Estimates, from a fitted model

compound | ML-estimated bandgap [electron-volts]
RbSmZn3Te5: 1.52
GaS0.01N0.99: 3.31
Ge0.3Ti0.7O2 (P42/mnm): 3.09
Ge0.31TePb0.69: 0.37
SrDy2Te4: 1.48
Ga2Se0.15S2.85: 2.97
Fe(AsO3)3: 2.88
LiAg3S2: 1.31
LaB5ClO11: 6.23
Tl2Cd3Te4 (C2/c): 1.32
KHoSnS4: 2.47
Tb7GaBr12: 0.90
Rb0.3Cs2.7Sb2Br9: 2.51
Te4S2Br2O11: 3.31
KLa3S1.5Se3.5: 2.45
K3As2Cu3S7: 1.99
Cs2PtCl5.8F0.2: 2.13
Hf0.03Co0.97P3: 0.41
Sr0.4Ca0.6BPO5: 7.86
Ag2SnHgO4: 1.79
RbBa2Nb3O10: 3.26
SnP2S5.64Se0.36: 2.16
Cd0.9Zn0.1Se: 1.78
Ba2Hg0.8Cd0.2S5 (Pnma): 2.40
ZnMo0.9W0.1O4: 3.62
CsSmCdO3: 3.61
CrTa2I0.4Cl1.6O11: 2.88
LiMgP0.93V0.07O4: 4.69
ScTa3Fe4O13: 1.85
Gd3WI3O6: 2.64
MgZn2.91Hg0.09Te4: 2.26
TmNbO4 (thulium niobate): 4.89